All values below are estimates from a machine-learned model of what the named method would give, not calculations or measurements. Some random noise has been added.

For Fe at an interstitial site attached to a vacancy with four Si on neighbouring lattice sites in diamond-cubic Ge (Fd-3m), ML-HSE06 gives the interstitial detachment energy (cost of moving the added interstitial far from the cluster, all species neutral) as 4.3 eV.
The ML-r2SCAN+rVV10 prediction for the impurity-modified work of separation of In(101) bonded to B-terminated aluminium diboride-structured MgB₂(0001) with Zr at 3/4 monolayer coverage in between (remark: this method has passed no lab check, and failed one on pairs that react) is 2.89 J/m^2.
ML-HSE06 puts the binding energy of the complex (isolated defects minus complex) for neutral pair from neutral constituents for Mg on Ge's site next to Ni on Si's site in zinc-blende SiGe (F-43m, an ordered alloy) at 1.19 eV.
The trapping energy (energy released when the neutral cluster binds one more neutral interstitial) for the complex formed when the Na interstitial joins a dopant-vacancy complex of composition C2V in diamond cubic Si (Fd-3m), according to ML-HSE06, is 3.38 eV.
For the As_Ge substitutional defect where Ru meets Ge(111) (remark: an idealized interface), the ML-r2SCAN interfacial segregation energy (energy at the preferred interface site, taking the semiconductor interior as zero) is -1.12 eV.
Result for the defect in Ge (germanium) made by adding the Pt interstitial to a vacant site bordered by one S in substitutional positions, ML-HSE06 level, trap binding energy (last interstitial only, all species neutral, positive if trapped): 3.8 eV.
The binding energy (neutral pair from neutral constituents, energy released on pairing) obtained with ML-HSE06 for a substitutional Ca atom adjacent to a substitutional B atom in diamond-cubic Ge (No. 227) is 1.1 eV.
The ML-HSE06 data give the E_bind (neutral pair from neutral constituents, positive means attraction) for Be on Si's site next to interstitial H in zinc-blende SiGe (F-43m, an ordered alloy) as about 1.9 eV.
In the ML-HSE06 description of Cl on O's site next to interstitial Ta in α-Al2O3 (R-3c), the binding energy of the complex (positive if bound) for neutral defects is about -1.01 eV.
The ML-r2SCAN result for the segregation energy (minimum dopant energy over interface sites minus its energy within the semiconductor) of an interstitial Co atom at the boundary between SiGe(001) and a film of EuSi₂ (remark: an idealized interface) is about -2.3 eV.
Density functional theory with ML-r2SCAN puts the dopant segregation energy (best interface site relative to the semiconductor interior, negative if the interface is preferred) for the Ga_Ge substitutional defect at the interface between Er₃Si₅ and Ge(001) (remark: an idealized interface) at about -0.79 eV.
The ML-HSE06 E_bind (neutral pair from neutral constituents, energy cost of separating the pair) for a niobium interstitial defect adjacent to a chromium interstitial defect in α-germanium is 1.7 eV.
